Surrogate-model predictions for materials that may not exist

When melt-quenched amorphous 47.1ZrO2-35.3TiO2-17.6Al2O3 (mol%) is calculated with ML-r2SCAN+rVV10 (remark: a learned potential made the glass), the density is 4.4 g/cm³.
When Be3Mo2N4 [P31m] is calculated with ML-r2SCAN, the estimated band gap is 0.1 eV.
We ran ML-HSE06 on LiCa2(CN2)Br3 [P-1] and found that its estimated band gap is 5.6 eV.
When Ga2CuPt12Rh [I4/mmm] is calculated with ML-r2SCAN, the shear modulus is 76 GPa.
When a-Sn0.7B0.3O1.85 on top of 4H-SiC is calculated with ML-r2SCAN with hybrid band edges (remark: a learned potential made the glass; this method failed a lab check), the electron barrier is -1.4 eV.
We ran ML-r2SCAN+rVV10 on LaAsS4 [P-1] and found that its estimated band gap is 1.9 eV.
We ran ML-r2SCAN on a La6Zn5Si(221) slab [Cmmm] and found that its work function is 3.1 eV.
When CuNiF7 [Imma] is calculated with ML-r2SCAN, the electronic permittivity by r2SCAN is 4.1.
We ran ML-r2SCAN on strontium yttrium oxide [P21/c] and found that its mean lattice thermal conductivity with one isotope of each element at 300 K by the Boltzmann equation in r2SCAN is 3.0 W/(m K).
When Sr3In8Pd3 [Immm] is calculated with ML-r2SCAN, the plasma frequency is 3.5 eV.
We ran an ML model of the study of a defect (r2SCAN+rVV10, against HSE06's band edges) on interstitial Li in TeSe5 [C2] (remark: further charges may be stable) and found that its defect's formation energy in mid-gap, under the growth that favours it is 0.9 eV.
We ran ML-r2SCAN on an Ag2CuNbSe4(011) slab [Pmn21] and found that its ionization energy is 5.5 eV.